Estimates, from a fitted model

Columns: ML-estimated band gap energy [eV]; ML-estimated bulk modulus [GPa]; ML-estimated thermal conductivity [W/(m K)]; ML-estimated average volume per atom [Å³ per atom]
HI3 1.7 7.7 1.0 34.6
CsK8(Fe7O12)3 1.9 90 4.6 13.70
Ge0.2Pb0.8Se0.9S0.1 0.54 39 0.51 27.9
LaTlSe2 (R-3m) 1.9 36 1.1 31.4
RbMn0.04Ni0.96Cl3 3.3 23 1.1 24.9
K9FeP3S13 2.4 22 1.1 26.9
GdRbCs2Br6 4.8 14 0.60 41.2
Nd2NCl2.82Br0.18 3.5 55 1.2 23.5